* CaIrInSn (space group C2/m): ML-r²SCAN root-mean-square Fermi velocity 6.14 ×10⁵ m/s
* La2CoNiZn (space group Imm2): ML-r²SCAN root-mean-square Fermi velocity 2.95 ×10⁵ m/s
* HfPt2Zn (space group Pmmn): ML-r²SCAN root-mean-square Fermi velocity 6.73 ×10⁵ m/s
* ordered Hf0.5Zr0.5Tc (space group Fm-3m): ML-r²SCAN root-mean-square Fermi velocity 6.84 ×10⁵ m/s
* Ta2InPd3 (space group P4/mmm): ML-r²SCAN root-mean-square Fermi velocity 5.71 ×10⁵ m/s
* LiTi2Al3 (space group P4/mmm): ML-r²SCAN root-mean-square Fermi velocity 3.68 ×10⁵ m/s
* Sr2Co4Rh3 (space group Cmce): ML-r²SCAN root-mean-square Fermi velocity 2.93 ×10⁵ m/s
* NaZrTiIn8Rh (space group Imma): ML-r²SCAN root-mean-square Fermi velocity 4.37 ×10⁵ m/s
* La2Zn2Ni3Au (space group C2/m): ML-r²SCAN root-mean-square Fermi velocity 3.96 ×10⁵ m/s
* Rb2Cu2Br5 (space group Ima2): ML-r2SCAN+U+rVV10 root-mean-square Fermi velocity 2.29 ×10⁵ m/s
* Ni5CuGa6 (space group Immm): ML-r²SCAN root-mean-square Fermi velocity 7.20 ×10⁵ m/s
* Sc6Ag5In (space group Im-3m): ML-r²SCAN root-mean-square Fermi velocity 4.15 ×10⁵ m/s